Task: estimate the ML-DFT-HSE06 result for C40Na24CuN6O6 (P-1).
Answer: predicted energy band gap 0.44 eV

Task: estimate the ML-DFT-HSE06 result for AgLi3RaB6O12 (R-3).
Answer: predicted energy band gap 5.09 eV

Task: estimate the ML-G0W0 with spin-orbit coupling result for triclinic C13H14O2S2 (P-1, triclinic).
Answer: predicted energy band gap 4.49 eV

Task: estimate the ML-DFT-HSE06 result for MgAuScO3 (Pm-3).
Answer: predicted energy band gap 3.24 eV